Q: What does ML-hybrid DFT (HSE06) give for CaMnOS [Pnma]?
A: The predicted lowest direct bandgap is 3.74 eV.

Task: estimate the ML-DFT (r2SCAN) result for Ba₂CaBN₃ [P4/mmm].
Answer: modulus of hydrostatic compression 63 GPa